Surrogate-model predictions

monoclinic HfO2, complex of tungsten on the hafnium site and tungsten in place of one hafnium atom by estimated HSE06 -> binding energy (Fermi level at the host's own trapped hole's level) -0.59 eV
theta-Al2O3, nearest-neighbor pair of Ca replacing an Al atom and C substituting for O by ML-estimated HSE06 (remark: shallow levels aren't counted) -> transition level above valence band (0/-1) 3.37 eV
silicon, substitutional Ag on the Si site as a nearest neighbour of interstitial Li by ML-predicted HSE06 -> pair binding energy (Ag_Si(-1) + Li_i(+1) → Ag_Si–Li_i(0)) 0.85 eV
In2O3 in Ia-3, C migration by the vacancy mechanism, bixbyite, on In's site, paired with a vacancy of In, charge -2 by ML-estimated r2SCAN -> migration barrier 2.52 eV
wurtzite GaN in P63mc, nearest-neighbor pair of Zn on the Ga site and As on the Ga site by ML-HSE06 -> complex binding energy with E_F at the conduction band's bottom 0.17 eV
4H-SiC, P_Si-Be_i pair by ML-estimated HSE06 (remark: shallow levels aren't counted) -> +3/+1 level, VBM-referenced 1.29 eV
Si3N4 in P63/m, C on N moving with a neighbouring V_N carrying total charge +2, β-phase by ML-HSE06 -> rate-limiting migration barrier 4.12 eV
fluorite CaF2, Ta substituting for Ca and the Cu_Ca substitutional defect side by side by ML-predicted HSE06 -> charge-conserving binding energy for Cu_Ca(+1) + Ta_Ca(+3) → Cu_Ca–Ta_Ca(+4) -0.44 eV